ML estimates for real and hypothetical materials:

formula; theory; remark; tensile modulus [GPa]
amorphous In-Zn-La-O (cation ratio In:Zn:La = 60:32:8); ML-r2SCAN+rVV10; a learned potential made the glass; 101
amorphous Si-P-Al-O (cation ratio Si:P:Al = 64:31:5); ML-r2SCAN+rVV10; a learned potential made the glass; 61
amorphous Si70Al27Zn3 oxide; ML-r2SCAN+rVV10; a learned potential made the glass; 75
amorphous Si68P20Cu12 oxide; ML-r2SCAN+rVV10; a learned potential made the glass; 60